Machine-learning estimates, not calculations

surrogate HSE06 gives Lu on Hf's site next to interstitial O in monoclinic HfO2 (P21/c) (remark: shallow levels aren't counted) an acceptor ionization energy (0/-) of 1.22 eV.

ML-estimated HSE06 gives K on C's site next to Sc on Si's site in 4H-SiC (P63mc) (remark: shallow levels aren't counted) an ε(2+/+) − E_v of 1.05 eV.

ML-estimated HSE06 predicts that a beryllium-for-aluminum substitution adjacent to a sulfur-for-oxygen substitution in theta-Al2O3 (remark: shallow levels aren't counted) has an acceptor ionization energy (0/-) of 2.23 eV.

ML-estimated HSE06 predicts that the chlorine interstitial adjacent to the iron interstitial in c-Si (remark: shallow levels aren't counted) has an ε(2+/+) − E_v of 0.14 eV.